We used a machine-learned model to estimate what the named method would give for every value below; these are not calculations or measurements. Some random noise has been added.

Evaluating the sequential binding energy (energy with which the preformed neutral cluster holds one further neutral interstitial) for Ge (Fd-3m) containing the Zn_i defect attached to the vacancy-dopant cluster Si4V with ML-predicted HSE06 gives about 4.72 eV.
In the ML-predicted r2SCAN description of the In(101)/rock salt-type HfC(001) boundary decorated with 3.4 B atoms per square nanometre (remark: not checked against measurements), the separation energy per unit area (after relaxation, impurity kept on the side that minimizes the energy) is about 1.7 J/m².
ML-predicted HSE06 predicts the total cluster binding energy for a complex of one vacancy and one Bi and three B on adjoining lattice sites in Si (Fd-3m) (remark: all defects neutral) to be 4.42 eV.
For the pair binding energy of the H_O substitutional defect and the V_N defect on neighbouring sites in Si2N2O (Cmc21) (remark: all defects neutral), ML-predicted HSE06 yields 0.83 eV.
For Ag(001) on RuB2(110) (ruthenium diboride structure) with a sheet density of 7.6e14 N atoms per cm² between them (remark: this method has passed no lab check, and failed one on pairs that react), ML-predicted r2SCAN+rVV10 gives the relaxed interfacial work of separation as 1.8 J/m².
Based on ML-predicted HSE06, the neutral-pair binding energy for the Sr-on-Ge substitution immediately neighbouring one Mn atom in an interstitial position in Ge is estimated at 2.3 eV.
Density functional theory with ML-predicted r2SCAN+rVV10 puts the relaxed work of separation for the Ag(001)/SnO2(101) (rutile structure) interface after the addition of 5.5e14 F atoms per square centimetre (remark: this method failed a lab check: a work of adhesion's change between two substrates) at about 2.0 J/m2.
When the Tl/SiGe(110) heterointerface hosting Mg at a site normally held by Si (remark: an idealized interface) is treated with ML-predicted r2SCAN, the best-site segregation energy is about -1.53 eV.
If you need the relaxed separation work (lower of the values for leaving the impurity on the film or on the substrate) for an interface holding H at 3.3 atoms per nm² between Ti(0001) and bismite-type Bi2O3(-101) (remark: this method failed a lab check: a work of adhesion's change between two substrates), ML-predicted r2SCAN+rVV10 gives 4.6 J/m².
The impurity-modified work of separation obtained with ML-predicted r2SCAN+rVV10 for Ag(001) deposited over 1.2e15 atoms/cm² of F on ZrO2(001) (tetragonal zirconia structure) (remark: this method failed a lab check: a work of adhesion's change between two substrates) is 1.37 J/m2.
Modelling C at a site normally held by Si immediately neighbouring the Cd_Si substitutional defect in silicon with ML-predicted HSE06, one finds that the pair binding strength (energy by which the neutral pair lies below its separate neutral constituents) is about 0.91 eV.
